Task: estimate the ML model of the study of adsorption in HSE06 (starting from r2SCAN's structures) result for a (010)-oriented surface of Ga2SnO4 (gallium tin oxide) (Ama2, orthorhombic).
Answer: HSE06 adsorption energy of F 0.48 eV

Task: estimate the ML-RPBE result for the (0001) surface of TaMn2ZnC2 (P63/mmc).
Answer: H adsorption energy (RPBE) -0.53 eV

Task: estimate the ML model of the study of adsorption in HSE06 (starting from r2SCAN's structures) result for a (110)-oriented surface of K4Ca3P4 (potassium calcium phosphide) (Immm, orthorhombic).
Answer: HSE06 adsorption energy of H2O -0.74 eV

Q: What does ML-RPBE give for the (101) surface of ZrFeHf (Pnma)?
A: The N adsorption energy (RPBE) is -2.45 eV.

Q: What does ML-RPBE give for a (201)-oriented surface of DyMn3Co2 intermetallic (Cmmm, orthorhombic)?
A: The N adsorption energy (RPBE) is -1.44 eV.

Q: What does ML-RPBE give for the (110) surface of K2Pd3US6 (Fmmm)?
A: The H adsorption energy (RPBE) is 0.08 eV.

Q: What does ML-RPBE give for a (100)-oriented surface of Al5S2Se6 (P4332, cubic)?
A: The H adsorption energy (RPBE) is -0.16 eV.

Q: What does ML-r2SCAN give for a (100)-oriented surface of YZr3N4 (yttrium zirconium nitride) (Pm-3m, cubic)?
A: The adsorption energy E_ads of H at the r2SCAN level is -0.51 eV.

Task: estimate the ML-r2SCAN result for a (001)-oriented surface of Fe4Ho6MnP6Y2 (I4/mcm, tetragonal).
Answer: adsorption energy E_ads of F at the r2SCAN level -2.93 eV

Task: estimate the ML-RPBE result for a (101)-oriented surface of Sc4Ir5Al intermetallic (P4/mmm, tetragonal).
Answer: O adsorption energy (RPBE) -1.48 eV

Task: estimate the ML model of the study of adsorption in HSE06 (starting from r2SCAN's structures) result for a (010)-oriented surface of GeN4SnZn2 (Pmn21, orthorhombic).
Answer: HSE06 adsorption energy of CO -0.52 eV

Task: estimate the ML-r2SCAN result for a (001)-oriented surface of YAgPd2 intermetallic (P4/nmm, tetragonal).
Answer: adsorption energy E_ads of O at the r2SCAN level 0.21 eV

Q: What does ML-r2SCAN give for the (110) surface of Mn2ZrNbO8 (Cmmm)?
A: The CO adsorption energy (r2SCAN) is -0.58 eV.

Q: What does an ML model of the study of adsorption in HSE06+D4 (starting from r2SCAN+rVV10's structures) give for a (11-20)-oriented surface of STe4Zn5 (P3m1, trigonal)?
A: The ΔE_ads of O (HSE06-D4) is 1.80 eV.

Task: estimate the ML-RPBE result for a (110)-oriented surface of CoMnTe2 (cobalt manganese telluride) (C2/c, monoclinic).
Answer: H adsorption energy (RPBE) 0.20 eV

Task: estimate the ML-RPBE result for a (100)-oriented surface of Gd2MoO6 (gadolinium molybdenum oxide) (I-42m, tetragonal).
Answer: N adsorption energy (RPBE) 2.56 eV

Task: estimate the ML-r2SCAN result for a (010)-oriented surface of Ag2Fe2MnO12P3 (C2/c, monoclinic).
Answer: CH3 adsorption energy (r2SCAN) 0.23 eV

Q: What does ML-RPBE give for a (0001)-oriented surface of GaAl3O6 (gallium aluminum oxide) (R-3, rhombohedral)?
A: The RPBE-calculated adsorption energy E_ads for CH3 is 1.24 eV.

Q: What does an ML model of the study of adsorption in HSE06+D4 (starting from r2SCAN's structures) give for a (100)-oriented surface of Ca2TaRu5B2 (calcium tantalum ruthenium boride) (P4/mbm, tetragonal)?
A: The adsorption energy E_ads of CH3 calculated using HSE06 with the D4 dispersion correction is -0.24 eV.

Task: estimate the ML-BEEF-vdW, on RPBE's structures result for a (0001)-oriented surface of Fe6Ni2Al intermetallic (R-3, rhombohedral).
Answer: H adsorption energy (BEEF-vdW) -0.38 eV

Task: estimate the ML-RPBE result for the (100) surface of Fe2SbAs3 (P21).
Answer: RPBE-calculated adsorption energy E_ads for CO -1.04 eV

Task: estimate the ML-RPBE result for a (01-12)-oriented surface of C3N4OZr8 (R-3m, rhombohedral).
Answer: N adsorption energy (RPBE) -0.18 eV

Task: estimate the ML-RPBE result for a (110)-oriented surface of Ni4Sn3Si (nickel tin silicide) (P21/m, monoclinic).
Answer: RPBE-calculated adsorption energy E_ads for OH -0.35 eV

Task: estimate the ML model of the study of adsorption in HSE06+D4 (starting from r2SCAN's structures) result for a (310)-oriented surface of TiB12 (titanium boride) (Im-3, cubic).
Answer: adsorption energy E_ads of CO calculated using HSE06 with the D4 dispersion correction -2.02 eV